Within ML-RPBE, the (001) surface plane of ordered Zr₀.₅Ti₀.₅O₂ in I4₁/amd, tetragonal is found to have a DFT-RPBE adsorption energy E_ads of H of 0.68 eV. Within an ML model of the study of adsorption in HSE06+D4 (starting from r2SCAN's structures), the (0001) surface of HgGa4As4Te in R3m is found to have an energy of adsorption of sulfur from D4-corrected HSE06 of 0.20 eV.